ML-r2SCAN+rVV10 predicts that monoclinic BaP2 [C2/m] has a bulk modulus of 45.7 GPa.